# A fitted model's guesses (not simulated directly)

When Cu2GeF6 in No. 136 is calculated with ML-r2SCAN shifted to the HSE06 gap, the onset of direct absorption at 1 per μm is 2.20 eV.
We ran ML-r2SCAN on Tm(SO3)F in P21/c and found that its volume is 12.4 Å³/atom.
We ran ML-r2SCAN on SnAl4S7 in No. 31 and found that its largest shear thickness coupling k2 is 1.6 %.
We ran ML-r2SCAN on Nb2O5 in No. 63 and found that its electron polaron binding is 255 meV.
We ran ML-r2SCAN on La5Cu4 in No. 12 and found that its interband ε2 (2 eV) is 15.8.
When Ti6Ni5Rh in No. 71 is calculated with ML-r2SCAN, the bulk over shear modulus is 3.45.
We ran ML-r2SCAN on Ag5In in R32 and found that its mean interband ε2 from 800 to 2500 nm is 35.2.
We ran ML-r2SCAN on Dy3AgGa3 in C2/m and found that its volume is 22.3 Å³/atom.
When GaIrO4 in No. 160 is calculated with ML-r2SCAN+U+rVV10, the lead of parallel spins over the best other order is -18 meV per magnetic atom.
We ran ML-r2SCAN on BiAg2Mn in No. 225 and found that its elastic constant (C12) is 80 GPa.
When ZnMn4Ga3 in No. 14 is calculated with ML-r2SCAN, the spin polarisation of current is 40 %.
When Ag2In2Te3O in No. 5 is calculated with ML-r2SCAN+rVV10, the highest longitudinal phonon frequency at gamma is 475 cm-1.
When SrCdCu2F8 in No. 82 (at 300 K) is calculated with ML-r2SCAN, the frequency below which heat is carried (90%) is 196 cm-1.
We ran ML-r2SCAN on EuCu5In in No. 166 (remark: probably metallic, and in good metals electrons carry most of the heat) and found that its minimum lattice thermal conductivity is 0.718 W/(m K).
When interstitial silicon in NiSiP2 in No. 122 is calculated with ML-HSE06 (remark: further charges may be stable), the transition level below conduction band (0/-1) is 0.16 eV.
When Fe5CrAg4 in No. 123 is calculated with ML-r2SCAN, the colour CIELAB (L*) is 81.9.